{"compound": "In16.8Sn15.3Al3Zn2.2O62.6 glass", "method": "ML-r²SCAN", "remark": "a learned potential made the glass", "total dielectric constant (electronic + ionic)": 15.0}